At the ML-r²SCAN with HSE06 band edges level, CuAl2 on GaN(000-1) (remark: this method failed a lab check) shows a Schottky barrier to the conduction band of 0.45 eV.
According to ML-r²SCAN with HSE06 band edges, Sc5Si3/Si(001), with interfacial Cl (remark: this method failed a lab check) has a Schottky barrier to the conduction band of 0.20 eV.
According to ML-r²SCAN with HSE06 band edges, Mo2S3 on 4H-SiC(0001) (remark: this method failed a lab check) has a Schottky barrier to the conduction band of 0.64 eV.
At the ML-r²SCAN with HSE06 band edges level, CrSi/GaN(0001) (remark: this method failed a lab check) shows a Schottky barrier to the conduction band of 0.97 eV.
At the ML-r²SCAN with HSE06 band edges level, Mo3S4/3C-SiC(110) (remark: this method failed a lab check) shows a Schottky barrier to the conduction band of 0.34 eV.
At the ML-r²SCAN with HSE06 band edges level, Zr3Au on 3C-SiC(001) (remark: this method failed a lab check) shows a Schottky barrier to the conduction band of 0.30 eV.
According to ML-r²SCAN with HSE06 band edges, VNi2/AlN(0001) (remark: this method failed a lab check) has a Schottky barrier to the conduction band of 2.93 eV.
At the ML-r²SCAN with HSE06 band edges level, Zr3Si2 on BP(001) (remark: this method failed a lab check) shows a Schottky barrier to the conduction band of 0.93 eV.
According to ML-r²SCAN with HSE06 band edges, Ca5Sb3 on Ga2AsP(001) (remark: this method failed a lab check) has a Schottky barrier to the conduction band of 0.82 eV.
According to ML-r²SCAN with HSE06 band edges, C49-TiSi2 on AlGaSb2(110) (remark: this method failed a lab check) has a Schottky barrier to the conduction band of 0.40 eV.
According to ML-r²SCAN with HSE06 band edges, MgAg/ZnO(000-1) (remark: this method failed a lab check) has a Schottky barrier to the conduction band of 0.05 eV.
At the ML-r²SCAN with HSE06 band edges level, CuAl2 on O-terminated diamond(001) (remark: this method failed a lab check) shows a Schottky barrier to the conduction band of 3.11 eV.
According to ML-r²SCAN with HSE06 band edges, Ca2In/β-Ga2O3(001) (remark: this method failed a lab check) has a Schottky barrier to the conduction band of -0.01 eV.
At the ML-r²SCAN with HSE06 band edges level, CoSi2/6H-SiC(0001) (remark: this method failed a lab check) shows a Schottky barrier to the conduction band of 1.02 eV.
At the ML-r²SCAN with HSE06 band edges level, Cu3Se2/CdS(0001) (remark: this method failed a lab check) shows a Schottky barrier to the conduction band of 0.39 eV.
According to ML-r²SCAN with HSE06 band edges, YZn on Ge(110) (remark: this method failed a lab check) has a Schottky barrier to the conduction band of 0.52 eV.
According to ML-r²SCAN with HSE06 band edges, TiFe/Ga2AsP(001) (remark: this method failed a lab check) has a Schottky barrier to the conduction band of 0.90 eV.
At the ML-r²SCAN with HSE06 band edges level, Ag3Sb/GaAs(001) (remark: this method failed a lab check) shows a Schottky barrier to the conduction band of 0.85 eV.
According to ML-r²SCAN with HSE06 band edges, RhSb/AlGaN2(000-1) (remark: this method failed a lab check) has a Schottky barrier to the conduction band of 2.59 eV.
At the ML-r²SCAN with HSE06 band edges level, WN on InGaP2(001) (remark: this method failed a lab check) shows a Schottky barrier to the conduction band of 0.64 eV.
According to ML-r²SCAN with HSE06 band edges, V2B3/c-BN(001) (remark: this method failed a lab check) has a Schottky barrier to the conduction band of 3.01 eV.
According to ML-r²SCAN with HSE06 band edges, IrO2 on 4H-SiC(0001) (remark: this method failed a lab check) has a Schottky barrier to the conduction band of 1.91 eV.
According to ML-r²SCAN with HSE06 band edges, VPt2/GaP(001) (remark: this method failed a lab check) has a Schottky barrier to the conduction band of 1.19 eV.
At the ML-r²SCAN with HSE06 band edges level, Au3Cu/GaN(0001) (remark: this method failed a lab check) shows a Schottky barrier to the conduction band of 0.92 eV.